These calculated values have been blurred a little, so none is exact.

When a silicon antisite on the nitrogen site neighboring a silicon antisite on the nitrogen site (SiN–SiN) in β-Si3N4 (P63/m, hexagonal) is treated with approximate HSE06, the metastable (2−/−) double acceptor level below the conduction band is about 1.8 eV.
The value we adopt for the approximate HSE06 2D migration barrier in the (0 0 1) plane of interstitial nickel diffusion in rhombohedral YOF (R-3m, rhombohedral, q = 0) is 1.33 eV.
The short answer is that the approximate r2SCAN unrelaxed W_sep for SrTl deposited on a-HfO2 (remark: a learned potential made the glass) is about 2.6 J/m^2.
The entry for La migration by the interstitial mechanism in AlN (P63mc, wurtzite, charge +3) (remark: In r2SCAN a form with the displaced host atom further from the guest, or the host further rearranged, lies up to 1.0 eV below the lowest compact form) records the approximate r2SCAN upper-bound migration barrier for 3D percolation as 1.60 eV.
The approximate HSE06 prediction for the binding energy (neutral pair from neutral constituents, positive means attraction) of Al on Si's site next to interstitial C in diamond cubic Si (Fd-3m) (remark: Al_Si–C_i can rearrange into a lower defect) is 1.06 eV.
According to approximate HSE06+SOC, the change in electron barrier height (ΔΦB,n) for Sn_Si at the a-Ti0.50(Si,Ge)0.50/Si0.5Ge0.5 contact (sample 15, plane 3, site 1, neighbours: 2 Ge, 2 Si) equals -0.01 eV.
For a silicon atom occupying a gallium lattice site neighboring a gallium vacancy defect (SiGa–VGa) in monoclinic Ga2O3 (remark: the host may rearrange around Si_Ga–v_Ga(+1); Si_Ga–v_Ga can rearrange into a lower defect), the approximate HSE06 (2−/+) transition level above the valence band is 1.9 eV.
Within approximate r2SCAN+rVV10 with HSE06 band edges, the VBO (film − the substrate) for a film of Cu2ZnSnSe4(100) (I-4) on Al2O3(100) (C2/m) comes to about 1.3 eV.
Turning to crystalline Nb deposited on a-ZrO2, with 4.5 interfacial O atoms per nm² (remark: a learned potential made the glass), the approximate r2SCAN unrelaxed W_sep amounts to 3.1 J/m^2.
In this work, the binding energy ((S(O)–H(i))^{•••••} formed from S(O)^{••••} + H(i)^{•}, positive means attraction) for a sulfur atom occupying an oxygen lattice site neighboring hydrogen at an interstitial site (S(O)–H(i)) in beta-Ga2O3 (remark: S_O–H_i(+5) may not be converged; the host may rearrange around S_O–H_i(+5); S_O(+4) may not be converged; the host may rearrange around S_O(+4)) at the approximate PBE0 level is about -0.97 eV.
